Within ML-HSEsol, Zn2AsAt (I-42d, No. 122) is found to have an energy of formation of -0.31 eV per atom.
Within ML-r2SCAN+rVV10, the (100) face of Ag2SrBa (Amm2, No. 38) is found to have a work function of 2.56 eV.
Ba2ZrS4(001) (I4/mmm) covered by Ni3N(0001) (P6_322) was studied in ML-r2SCAN+rVV10 with HSE06 band edges (remark: this method failed a lab check), where its electron barrier equals -0.78 eV.
Ag3Th5 (P6_3/mcm, No. 193) was studied in ML-DFT (r2SCAN), where its bulk modulus equals 68 GPa.